formula & space group & functional & result \\
\hline
C$_{8}$H$_{19}$ClGaTe & P$\bar{1}$ & ML-r²SCAN+rVV10 & volume 9.95 Å³ per atom \\
Nb3Te4RhAu2 & R-3m & ML-r²SCAN+rVV10 & states at the Fermi level 0.527 per eV per atom \\